# Surrogate-model predictions (not simulated directly)

ML-r2SCAN+rVV10 predicts that Mg3S2Cl2 (I213) (at 300 K) has a phonon frequency below which 50% of the heat is carried of 54.8 cm⁻¹.
ML-r²SCAN gives orthorhombic bismuthyl nitrate (BiO(NO3)) (Aem2) (calculated at 300 K) a phonon frequency below which 50% of the heat is carried of 43.6 cm⁻¹.
ML-r2SCAN+rVV10 gives CdGaAlSiAs4 (Pc) (at 300 K) a phonon frequency below which 50% of the heat is carried of 37.1 cm⁻¹.
ML-r²SCAN predicts that monoclinic Rb2NbCoSn2RuAu2 (P21) (calculated at 300 K) has a phonon frequency below which 50% of the heat is carried of 30.0 cm⁻¹.
ML-r²SCAN predicts that trigonal Ba2H3I (P-3m1) (calculated at 300 K) has a phonon frequency below which 50% of the heat is carried of 51.8 cm⁻¹.
ML-r2SCAN+rVV10 predicts that Al2Hg3W9Se21S3 (P-3m1) (at 300 K) has a phonon frequency below which 50% of the heat is carried of 48.8 cm⁻¹.
ML-r²SCAN predicts that GaRuO4 (I41md) (at 300 K) has a phonon frequency below which 50% of the heat is carried of 83.9 cm⁻¹.
ML-r²SCAN gives triclinic C15H15NO4S (P-1) (calculated at 300 K) a phonon frequency below which 50% of the heat is carried of 47.5 cm⁻¹.